A fitted model's guesses for known or invented materials (not calculations):

Formula & Symmetry & System & Functional & Defect's deepest level, from the nearer band edge [eV] \\
\hline
silver tin fluoride AgSnF₅ & C2/c, No. 15 & Sc_Sn & ML-r2SCAN, against HSE06's band edges & 1.43 \\
zinc beryllium selenide ZnBe₂Se₃ & Cmc2₁, No. 36 & vanadium incorporated on the Se sublattice & ML-r2SCAN, against HSE06's band edges & 1.50 \\
Bi14O20(SO4) & Cm & Cd on Bi's site & ML-r2SCAN, against HSE06's band edges & 0.93 \\
BiCoC₃O₃ & I4₁/amd, No. 141 & Fe_C & ML-r2SCAN+rVV10, against HSE06's band edges & 0.77 \\
lead titanium oxide Pb₂Ti₃O₈ & C2/m, No. 12 & Co_Ti & ML-r2SCAN+rVV10, against HSE06's band edges & 0.80 \\
silver aluminum sulfide AgAlS₂ & I4̄2d, No. 122 & Be_Al & ML-r2SCAN+rVV10, against HSE06's band edges & 0.51 \\
ordered Mg₀.₇₅Cd₀.₂₅Se & P4̄3m, No. 215 & Tl_Mg & ML-r2SCAN+rVV10, against HSE06's band edges & 1.08 \\
sodium scandium silver bromide Na₃ScAg₈Br₁₄ & P3̄1c, No. 163 & Ruᵢ & ML-r2SCAN+rVV10, against HSE06's band edges & 1.30 \\
CuBS₂ & Pna2₁, No. 33 & Hᵢ & ML-r2SCAN+rVV10, against HSE06's band edges & 1.06 \\
zinc beryllium selenide ZnBe₃Se₄ & P4̄3m, No. 215 & Ag_Zn & ML-r2SCAN, against HSE06's band edges & 0.98 \\
SnGeSiS₆ & P1, No. 1 & Brᵢ & ML-r2SCAN+rVV10, against HSE06's band edges & 1.25 \\
Tl3Cu3Ta2S8 & C2 & S on Cu's site & ML-r2SCAN+rVV10, against HSE06's band edges & 0.92 \\